Calculated results with some random noise added

We ran approximate HSE06 on the (Te$_{\mathrm{As}}$ + V$_{\mathrm{Ga}}$) complex in zinc blende gallium(III) arsenide (space group F$\bar{4}$3m, No. 216) and found that its (-/2-) CTL below the CBM is 0.77 eV.
When Cl on S's site next to a vacancy of S in 2H-MoS2 (space group P63/mmc) is calculated with approximate HSE06, the (0/-) CTL below the CBM is 0.58 eV.
We ran approximate HSE06 on the (V$_{\mathrm{O}}$ + V$_{\mathrm{Si}}$) complex in alpha-quartz silicon dioxide (remark: a lower state of v_O–v_Si(+2) may be missing; v_O–v_Si(+2) may not be converged) and found that its (2+/0) CTL below the CBM is 5.77 eV.
We ran approximate HSE06 on the (N$_{\mathrm{O}}$ + Si$_{\mathrm{Hf}}$) complex in monoclinic hafnium dioxide and found that its (3+/2+) CTL below the CBM is 3.63 eV.
We ran approximate HSE06 on the (Al$_{\mathrm{Hf}}$ + Ta$_{\mathrm{Hf}}$) complex in monoclinic HfZrO$_4$ (hafnium zirconate) (space group Pc, No. 7) (an ordered alloy) (remark: the host may rearrange around Al_Hf–Ta_Hf(+2)) and found that its (2+/+) CTL below the CBM is 5.17 eV.